Rough figures, taken from calculations and perturbed at random

| Formula | Symmetry | System | Method | Remark | Result |
|---|---|---|---|---|---|
| In2O3 (indium sesquioxide) | Ia-3, cubic | H(i) migration, bixbyite, +1 charge state | approximate DFT-HSE06 | - | migration energy (Em) for three-dimensional transport 0.73 eV |
| AlN (aluminum nitride) | - | Ge incorporated on the Al sublattice neighboring Ti incorporated on the Al sublattice (Ge(Al)–Ti(Al)) | approximate DFT-HSE06 | - | E_bind (positive means attraction) for Ge(Al)⁺ + Ti(Al)⁺ ⇌ (Ge(Al)-Ti(Al))²⁺ -0.69 eV |
| HfZrO4 (HZO) | Pc, monoclinic | C incorporated on the O sublattice neighboring W incorporated on the Hf sublattice (C(O)–W(Hf)), alloy in an ordered configuration | approximate DFT-HSE06 | some electrons of C_O–W_Hf(-5) may be the host's own; some electrons of W_Hf(-6) may be the host's own; W_Hf(-6) may not be converged; the host may rearrange around W_Hf(-6) | E_bind (positive means attraction) for Fermi level at the conduction band minimum -0.54 eV |
| 4H-silicon carbide | P6_3mc, hexagonal | B incorporated on the Si sublattice neighboring vanadium incorporated on the Si sublattice | approximate DFT-HSE06 | - | trap level Et − Ev (-/2-) 2.25 eV |
| cubic boron nitride | - | Be incorporated on the B sublattice neighboring C incorporated on the B sublattice (Be(B)–C(B)) | approximate DFT-HSE06 | - | trap level Et − Ev (0/2-) 5.8 eV |
| GaN (gallium(III) nitride) | - | C incorporated on the Ga sublattice neighboring P incorporated on the N sublattice (C(Ga)–P(N)) | approximate DFT-HSE06 | C_Ga–P_N(+5) may not be converged; C_Ga–P_N can rearrange into a lower defect | E_bind (positive means attraction) for C(Ga)²⁺ + P(N)⁺ + 2 h⁺ ⇌ (C(Ga)-P(N))⁵⁺ 3.12 eV |
| C-type yttrium(III) oxide | - | Ca incorporated on the Y sublattice neighboring an O vacancy (Ca(Y)–V(O)) | approximate DFT-HSE06 | - | E_bind (positive means attraction) for neutral defects 3.89 eV |
| monoclinic hafnium dioxide | P2_1/c, monoclinic | Ca incorporated on the Hf sublattice neighboring Si incorporated on the Hf sublattice (Ca(Hf)–Si(Hf)) | approximate DFT-HSE06 | some electrons of Ca_Hf–Si_Hf(-3) may be the host's own | trap level Et − Ev (2-/3-) 5.03 eV |